Surrogate-model predictions

4H-SiC, Cl on Si's site next to Ru on C's site by estimated HSE06 => association energy for Cl_Si(+2) + Ru_C(+2) → Cl_Si–Ru_C(+4) 0.08 eV